amorphous Si0.4Sr0.33Ti0.22Y0.05O1.322N0.215; ML-r²SCAN (remark: a learned potential made the glass); formation energy -2.91 eV/atom